Task: estimate the ML-HSE result for the C₁₄H₁₄Cl₂N₄Pb(010) surface [P2/c] (from the bulk band edges).
Answer: ionization potential 6.20 eV

Task: estimate the ML-r²SCAN result for the Dy₂UO₆(42-1) surface [C2/c].
Answer: surface energy σ 0.94 J/m2

Q: What does ML-HSE give for the Ac₂Cu₂O₅(110) surface [C2/c] (from the bulk band edges)?
A: The ionization potential is 4.78 eV.

Task: estimate the ML-r²SCAN+rVV10 result for HgAl₄ [Pmmm].
Answer: bulk modulus B_0 77 GPa

Task: estimate the ML-r²SCAN result for YMgHf₂N₄ [Imma].
Answer: enthalpy of formation -1.79 eV/atom

Task: estimate the ML-r²SCANh result for Cu2AgP6 [P21/c].
Answer: enthalpy of formation -0.11 eV/atom

Task: estimate the ML-r²SCAN result for KSiF₅ [C2/c].
Answer: effective hole mass 14.9 mₑ

Task: estimate the ML-r²SCAN and r²SCAN+rVV10 result for Ba₂HfS₄ [I4/mmm].
Answer: clamped-ion dielectric permittivity ε(∞) 6.13

Q: What does ML-r²SCAN give for Y12Co6Ca [Im-3]?
A: The estimated electronic band gap is 0.00 eV.

Task: estimate the ML model of a dielectric-dependent hybrid with spin–orbit coupling result for the interface of K₀.₅Na₀.₅NbO₃ with SrSnO₃ (substrate: NdGaO₃(001)) (remark: this method failed a lab check).
Answer: barrier height for holes going from the first layer to the second layer 0.63 eV

Q: What does ML-r²SCAN give for the LaIrS₃(121) surface [Pnma]?
A: The ionization potential is 4.95 eV.

Q: What does ML-r²SCAN with HSE06's shift give for SiO₂-WO₃-Al₂O₃-B₂O₃ glass (34.4 mol% WO₃, 16.6 mol% Al₂O₃ and 10.8 mol% B₂O₃, balance SiO₂) (remark: a learned potential made the glass; this method failed a lab check)?
A: The estimated Tauc band gap is 4.56 eV.